Values estimated by a neural network (not calculations)

Crystal, Space group, Case, Method, Remark, Result
Cu2I3Ni, P-3m1, (0001) surface, ML-r²SCAN, -, surface energy per unit area 0.03 J m-2
orthorhombic Co8GaMnRb2Se16, Cmc2_1, -, ML-r²SCAN, -, B0 38.6 GPa
trigonal Pt4Ni4V, P3m1, (0001) surface plane, ML-GGA-PBEsol, -, surface energy per unit area 1.29 J m-2
Nb3Os contact to Cd2SeTe(001), -, -, ML-r²SCAN, -, interfacial energy per unit area (γ_int) 0.72 J m-2
monoclinic Cs2TeS3, P2_1/c, -, ML-r²SCAN+rVV10, -, "isotopically pure average lattice thermal conductivity at 300 K (r2SCAN, BTE) 0.38 W/m·K"
rhombohedral KGeSb, R-3m, -, ML-r²SCAN, -, B0 29.6 GPa
monoclinic Ta35Hf12N25, C2/m, -, ML-GGA-PBEsol, -, modulus of rigidity 140 GPa
crystalline Re3YC4 on amorphous HfO2, -, -, ML-r²SCAN, a learned potential made the glass; this method failed a lab check, "Φm,eff 3.95 eV"